Estimates, from a fitted model

Columns: ML-estimated volume modulus [GPa]; ML-estimated highest optical mode frequency [cm⁻¹]; ML-estimated formation enthalpy [eV/atom]
I<sub>2</sub>PbCSO<sub>3</sub>F 17, 1602, -1.1
La<sub>9</sub>Ga<sub>3</sub>Bi<sub>2</sub>TeBr<sub>10</sub> 38, 220, -1.7
Ge(Cr<sub>3</sub>S<sub>4</sub>)<sub>2</sub> 76, 394, -0.8
GdBiO3 90, 604, -2.5
MnTa2Te4 48, 227, -0.48
Mn₄Cu₃SmO₁₂ 200, 641, -1.8
Ba<sub>3</sub>SrGeO<sub>6</sub> 79, 708, -2.9
Eu<sub>2</sub>CdSb<sub>2</sub> 41, 159, -1.0
Cu<sub>2</sub>MgO<sub>2</sub> 110, 637, -1.5
Al<sub>1.8</sub>Sc<sub>0.2</sub>O<sub>3</sub> 230, 856, -3.5
KOs2As2 55, 311, -0.22
Ir<sub>10</sub>O<sub>29</sub> 150, 758, -0.60
BaAlGaO<sub>3</sub>F<sub>2</sub> 90, 872, -3.3
EuPd<sub>2.76</sub>Au<sub>0.24</sub>B<sub>0.48</sub> 130, 370, -0.67
CaTi<sub>4</sub>Pb<sub>3</sub>O<sub>12</sub> 100, 801, -2.7
La0.6Ti1.4O2.28N0.66 160, 773, -3.0
Mg2FeReO6 180, 734, -2.2
Ga0.4Pt0.6Te2 47, 197, -0.34
Zr<sub>0.95</sub>Hf<sub>0.05</sub>Ni<sub>12</sub> 190, 312, -0.18
SnNi<sub>2</sub>O<sub>4</sub> 190, 693, -1.6
Fe0.88Ni0.12 150, 314, -0.01
Mn<sub>2</sub>PbO<sub>4</sub> 100, 685, -1.8
CsEuAs4Ni4 46, 280, -0.60
Ta<sub>5</sub>O<sub>6</sub> 270, 589, -2.2
Sc₂NAu 150, 471, -1.4
MgNb<sub>2</sub>C<sub>3</sub>O<sub>9</sub> 64, 1487, -2.1
Ag6TaGe6 90, 254, 0.04
SrLaClO<sub>2</sub> 72, 516, -3.4
C<sub>3</sub>Au 63, 2130, 0.54
CeGaO₃ 180, 654, -3.1
LaFe<sub>5</sub>P<sub>3</sub> 140, 408, -0.70
FeO<sub>2</sub>Pd 180, 685, -1.1